1. Si12SnTe2MoW2 (C2/m): ML-r²SCAN stiffness coefficient c33 150 GPa
2. TiTaAu (P4/nmm): ML-r²SCAN stiffness coefficient c33 243 GPa
3. Cr5Sn (P-3m1): ML-r²SCAN stiffness coefficient c33 199 GPa
4. Sr6RhTe2 (P-62m): ML-r²SCAN stiffness coefficient c33 52 GPa
5. NiPdAl4 (P4/mmm): ML-r²SCAN stiffness coefficient c33 183 GPa
6. Zr6V8Sn4O (Pc): ML-r²SCAN stiffness coefficient c33 183 GPa
7. Ag2ZnSnTe3Se (Cm): ML-r2SCAN+rVV10 stiffness coefficient c33 61 GPa
8. Mo4MnIr3 (R-3m): ML-r²SCAN stiffness coefficient c33 509 GPa
9. Y2Al6Ga5CoGe4Rh3 (P3m1): ML-r²SCAN stiffness coefficient c33 189 GPa
10. La4Gd2In3Si2Au (Cmm2): ML-r²SCAN stiffness coefficient c33 97 GPa
11. MoMnNi6 (P4/mmm): ML-r²SCAN stiffness coefficient c33 296 GPa
12. NbCr2Si6 (C222): ML-r²SCAN stiffness coefficient c33 442 GPa
13. NiSc6O12 (R-3): ML-r2SCAN+U stiffness coefficient c33 290 GPa
14. BaAu2GeTe2S2 (C2): ML-r2SCAN+rVV10 stiffness coefficient c33 41 GPa
15. Sc3ZrB8 (P6/mmm): ML-r²SCAN stiffness coefficient c33 413 GPa
16. Ba2Si5N8 (Pmn21): ML-r²SCAN stiffness coefficient c33 340 GPa